| Crystal | Symmetry | Theory | Reflectance (550 nm) [%] |
|---|---|---|---|
| Ag$_{3}$Cu$_{2}$La$_{5}$P | I4$_{1}$md | ML-DFT (r2SCAN) | 49.2 |